## hexagonal PtSb(10-10) on orthorhombic Ba₃P₄(010)
ML-r2SCAN+rVV10 results
remark: this method failed a lab check
work of separation: 0.92 J/m²

## SrAl₂O₄ [P2₁], Si incorporated on the Al sublattice
ML-HSE06 results
remark: further charges may be stable
transition level above valence band (+1/0): 5.87 eV

## Y₄PdIrAl₁₀ [Pmmm]
ML-r2SCAN results
shear modulus: 66 GPa

## a-Mg₀.₈Sc₀.₂O₀.₉₄N₀.₁/single-layer WS₂ interface
ML-r2SCAN with hybrid band edges results
remark: a learned potential made the glass; this method failed a lab check
electron barrier: 2.58 eV

## In₀.₄₃₇₅Ga₀.₅₆₂₅As₀.₆₂₅P₀.₃₇₅/InₓAl₁₋ₓSb (x = 0.1875) heterojunction, strained to GaP (001)
ML-HSE06 + SOC results
remark: this method failed a lab check
electron barrier from the first layer into the second: -0.29 eV

## HfNi₂Si₂/InGaP₂(001) Schottky contact
ML-r2SCAN results
interface energy: 0.68 J/m²

## Fe(110)/LaOBr(001)
ML-r2SCAN+rVV10 with HSE06 band edges results
electron barrier: 1.29 eV

## ZrGa₂Si₂Ni₂ [Cmcm]
ML-r2SCAN+rVV10 results
formation energy: -0.54 eV/atom

## K₆CdO₄(0001) surface [P6₃mc]
ML-r2SCAN+rVV10 results
surface energy: 0.41 J/m2

## In0.5625Ga0.4375P/In0.8125Ga0.1875P on InAs(001)
ML-HSE06 + SOC results
remark: this method failed a lab check
electron barrier from the first layer into the second: -0.03 eV

## cubic NbN, N vacancy hopping, path: the easiest
ML-r2SCAN on a learned potential's paths results
migration barrier: 2.29 eV

## Gd2HfO5 [Cmcm], (010) surface, from the bulk band edges
ML-r2SCAN results
ionization energy: 6.09 eV

## cubic ZrO₂(110)/tetragonal AlInAs₂(100) [zincblende (110)] stack, fit 2
ML-r2SCAN+rVV10 with HSE06 band edges results
valence offset (film less substrate): -3.57 eV

## RbSnH₃ [P6₃/mmc]
ML-r2SCAN+rVV10 results
formation energy: -0.17 eV/atom

## Ag2Cr2ZrSe6 [P-31m], neutral Cr vacancy, Cr-rich
ML-r2SCAN results
formation energy: 3.19 eV

## Cd3Te8 [R-3]
ML-r2SCAN+rVV10 results
plasma frequency: 2.56 eV

## glassy Al₂O₃-Sc₂O₃-SiO₂ (molar ratio 45.1:31.9:23)
ML-r2SCAN results
remark: a learned potential made the glass
estimated gap with tail states: 4.22 eV

## glassy HfO₂-Ta₂O₅-Al₂O₃ (molar ratio 61.1:20.1:18.8)
ML-r2SCAN+rVV10 results
remark: a learned potential made the glass
formation energy: -3.38 eV/atom

## NbNiPt [P-1]
ML-r2SCAN results
plasma frequency: 4.27 eV

## Mg6InSi2 [P-3m1]
ML-r2SCAN results
formation energy: -0.07 eV/atom

## Rb₃Ce₂Ga₂BiH₁₂ [C2/c]
ML-r2SCAN results
mean electron effective mass: 4.9 m_e

## HfRh/Si(100) Schottky contact, with segregated In
ML-r2SCAN results
interface energy: 0.37 J/m²

## Sr₃Al₂As₄ [C2/c], Sr vacancy hopping, ion charge: 2, path: the easiest
ML-r2SCAN+rVV10 on a learned potential's paths results
migration barrier: 0.93 eV

## CdZnSeS [Pna2₁], temperature: 300
ML-r2SCAN results
mean lattice thermal conductivity with one isotope of each element at 300 K by the Boltzmann equation in r2SCAN: 7.4 W/(m K)